ZnAu2GeS4 [P-4] by ML-r²SCAN → Young's modulus (Y) 39.5 GPa